Machine-learning estimates, not calculations

## monoclinic HfO2 (space group P21/c), Be on Hf's site next to La on Hf's site
estimated HSE06 results
association energy for neutral pair from neutral constituents (energy cost of separating the pair): 1.95 eV

## rock-salt magnesia (space group Fm-3m, no. 225), V_{O}-mediated Cl_{O} diffusion, 3+ charge state
ML-predicted r²SCAN results
migration barrier: 2.19 eV

## Ga2O3 (space group C2/m), C migration by the vacancy mechanism, β-phase, on Ga's site, paired with a vacancy of Ga, charge -2
surrogate HSE06 results
migration barrier: 2.79 eV

## β-silicon carbide, Au_{C}–N_{Si} center
estimated HSE06 results
remark: shallow levels aren't counted
transition level ε(+1/0) measured from the VBM: 0.77 eV

## IGZO (space group P2/m, no. 10), In_{Ga}–Mn_{In} center, an ordered alloy
ML-predicted HSE06 results
remark: shallow levels aren't counted
transition level ε(+1/0) measured from the VBM: 0.88 eV

## cubic Y2O3 (space group Ia-3), Ga on Y's site next to interstitial Mn
ML-HSE06 results
association energy for Ga_{Y}⁰ + Mn_{i}⁺¹ -> (Ga_{Y}–Mn_{i})⁺¹ (energy cost of separating the pair): 0.98 eV

## sapphire (aluminum oxide), Hf_{Al}–Se_{O} center
surrogate HSE06 results
association energy for Hf_{Al}⁺¹ + Se_{O}⁺¹ -> (Hf_{Al}–Se_{O})⁺² (energy cost of separating the pair): -0.26 eV

## molybdenite (molybdenum disulphide) (space group P63/mmc, no. 194), Ta_{Mo}–Y_{Mo} center
ML-predicted HSE06 results
association energy for p-type limit, EF = Ev (energy cost of separating the pair): -0.06 eV

## α-quartz germania (space group P3121, no. 152), Fe_{i}–Ge_{i} center
ML-HSE06 results
remark: shallow levels aren't counted
transition level ε(+3/+2) measured from the VBM: 2.04 eV

## monoclinic ZrO2 (space group P21/c), In on Zr's site next to interstitial Co
ML-estimated HSE06 results
association energy for EF = Ev + Eg/2 (energy cost of separating the pair): 0.73 eV

## ZnTe (space group F-43m), Ga migration by the interstitial mechanism, zinc-blende, charge +1
ML-estimated r²SCAN results
migration barrier: 1 eV

## fcc platinum (space group Fm-3m, no. 225), V_{Pt}-mediated Co_{Pt} diffusion
ML-r²SCAN results
migration barrier: 1.28 eV

## zinc-blende indium(III) phosphide (space group F-43m, no. 216), Mo diffusing interstitially, 1+ charge state
surrogate r²SCAN results
migration barrier: 1.01 eV

## 3C-gallium(III) phosphide, O_{P}–Be_{i} center
ML-estimated HSE06 results
association energy for O_{P}⁺¹ + Be_{i}⁺² -> (O_{P}–Be_{i})⁺³ (energy cost of separating the pair): -0.59 eV

## diamond-cubic carbon (space group Fd-3m, no. 227), As diffusing interstitially, 1+ charge state
surrogate HSE06 results
migration barrier: 4.58 eV

## ordered zinc-blende SiGe (space group F-43m, no. 216), Ru diffusing interstitially, 2+ charge state
ML-predicted r²SCAN results
migration barrier: 1.25 eV

## wurtzite GaN (space group P63mc), Cl on N's site next to Sc on Ga's site
surrogate HSE06 results
association energy for neutral pair from neutral constituents (energy cost of separating the pair): 0.26 eV

## HfZrO4 (space group Pc), Ca on Zr's site next to Sr on Hf's site, an ordered alloy
estimated HSE06 results
association energy for neutral pair from neutral constituents (energy cost of separating the pair): 0.87 eV

## c-silicon, Cl_{i}–Cu_{i} center
estimated HSE06 results
remark: shallow levels aren't counted
transition level ε(+1/0) measured down from the CBM: 0.44 eV

## zinc-blende GaAs (space group F-43m), vacancy of Ga next to interstitial Na
ML-predicted HSE06 results
association energy for V_{Ga}⁻³ + Na_{i}⁺¹ -> (V_{Ga}–Na_{i})⁻² (energy cost of separating the pair): 1.54 eV

## rock-salt titanium mononitride (space group Fm-3m, no. 225), V_{N}-mediated Cu_{N} diffusion
ML-predicted r²SCAN results
migration barrier: 3.28 eV

## wurtzite zinc(II) oxide, As_{Zn}–N_{i} center
estimated HSE06 results
association energy for As_{Zn}⁺¹ + N_{i}⁻¹ -> (As_{Zn}–N_{i})⁰ (energy cost of separating the pair): 1.37 eV

## CuAu-type InGaAs2, Re_{In}–Cu_{i} center, an ordered alloy
ML-HSE06 results
association energy for neutral pair from neutral constituents (energy cost of separating the pair): 0.29 eV

## wurtzite aluminum nitride (space group P63mc, no. 186), C diffusing interstitially, 4+ charge state
ML-estimated r²SCAN results
migration barrier: 1.9 eV